junction between InGaP (In fraction 0.5) and In0.25Ga0.75As0.5625Sb0.4375 (substrate: InP(001))
functional: ML-HSE06+SOC
remark: this method failed a lab check
conduction band offset ΔEc (positive if lower in the first layer): -0.2 eV